Estimates for ideal, clean interfaces

[ML-estimated r²SCAN+rVV10] rhombohedral SrSn₂As₂(0001)/rhombohedral BaSnF₆(112̄0) (remark: this method failed a lab check: work of separation): work of separation W_sep = 0.28 J/m2
[ML-estimated r²SCAN+rVV10] cubic PdCu₃(100)/hexagonal Nb₂GaC(0001): work of separation W_sep = 4.62 J/m2
[ML-estimated r²SCAN+rVV10] cubic YIr₂(110)/monoclinic ZnAs₂(100) (remark: this method failed a lab check: work of separation): work of separation W_sep = 2.68 J/m2
[ML-estimated r²SCAN+rVV10] Pt(001) coating on NaF(110) (rock salt type) (remark: this method failed a lab check: a work of adhesion's change between two substrates): work of separation W_sep = 0.66 J/m2
[ML-estimated r²SCAN+rVV10] Fm-3m PtSn2(110) on Cmc21 Ag2GeS3(100) (remark: this method failed a lab check: work of separation): work of separation W_sep = 0.59 J/m2
[ML-estimated r²SCAN+rVV10] bcc Nb(110)/cubic MgAu(111): work of separation W_sep = 2.92 J/m2
[ML-estimated r²SCAN+rVV10] bcc W(110)/tetragonal Th₂N₂Te(102) (remark: this method failed a lab check: work of separation): work of separation W_sep = 1.65 J/m2
[ML-estimated r²SCAN+rVV10] hexagonal HfB₂(0001)/hexagonal GaN(0001)B (remark: this method failed a lab check: work of separation): work of separation W_sep = 4.73 J/m2
[ML-estimated r²SCAN+rVV10] I4/m XeIF7(001) on Fm-3m KF(100): work of separation W_sep = 0.1 J/m2
[ML-estimated r²SCAN+rVV10] trigonal Ni₂In₃(0001)/cubic La(111): work of separation W_sep = 2.47 J/m2
[ML-estimated r²SCAN+rVV10] Pmn21 Cu2CdSiSe4(010) on Pnnm InS(010): work of separation W_sep = 0.34 J/m2
[ML-estimated r²SCAN+rVV10] Im-3m Mo(110) on Cmc21 MoP2(021): work of separation W_sep = 3.73 J/m2
[ML-estimated r²SCAN+rVV10] Fm-3m Au(100) on P-3m1 MgBe2N2(10-11) (remark: this method failed a lab check: work of separation): work of separation W_sep = 0.99 J/m2
[ML-estimated r²SCAN+rVV10] rhombohedral NiS(112̄0)/β-Mn-type Mo₃Al₂C(110): work of separation W_sep = 3.28 J/m2
[ML-estimated r²SCAN+rVV10] perovskite Ti₃AlC(100)/cubic TiRu(100): work of separation W_sep = 6.19 J/m2
[ML-estimated r²SCAN+rVV10] Zn(0001) coating on KCl(110) (rock salt type) (remark: this method failed a lab check: a work of adhesion's change between two substrates): work of separation W_sep = 0.37 J/m2